Estimates, from a fitted model

# ML-estimated volume per atom [Å³/atom]; ML-estimated coefficient of thermal conductivity [W m⁻¹ K⁻¹]; ML-estimated Debye temperature [kelvins]; ML-estimated compression modulus [GPa]
Au5F3MnN10Sr8: 17.22 1.96 261 77
Cd2Ag5SeO12: 13.11 2.26 266 80
VPb2IO7: 15.59 0.83 225 50
La3Ga: 30.9 8.3 162 39
PrErGe: 26.6 4.20 244 63
La3SiI3 (#11): 36.3 0.94 164 30
RbZnGeBr6: 33.6 0.53 127 12
BaCaAlCl7: 26.8 0.74 220 24